Estimates, from a fitted model

For each compound: ML-estimated band gap E_g [eV]; ML-estimated volume per atom [Å³]
CuIn0.16Ga0.84S1.88Se0.12 2.17 19.37
Ca3AsI3 2.65 34.6
Ba0.4Sr1.6ZnMoO6 2.73 12.74
Au0.18TeIn0.82 0.58 31.9
Sr3Ni0.04Zn0.96IrO6 0.88 13.59
Pb0.93Ag0.07Se 0.32 28.3
Nb2Yb2CaCO11 3.93 12.14
FeAl2 0.20 13.07
BaSmCuSe3 1.91 26.2
Bi2SnTe3.8S0.2 0.23 32.3
CsZnAsSe4 (space group Pnma) 1.92 31.2
RbZnAsSe3 (space group P-1) 1.90 28.9
CrBi2O6 1.71 14.25
Tl1.92K0.08InGaSe4 1.62 27.3
Sb1.8As0.2Se3 1.13 27.0
Zn0.35Mg0.65Ga2O4 4.91 10.31
CdCs4Br6 4.80 40.3
CoK2SeO5 3.08 15.38
AgScS2 2.07 19.86
Y4TiS4O4 0.98 17.43
Ga2CrAs3 0.75 20.2
NaInI3.76Br0.24O12 4.23 15.56
Cu0.15Zn0.85S 2.72 19.33
CeSO 2.15 18.22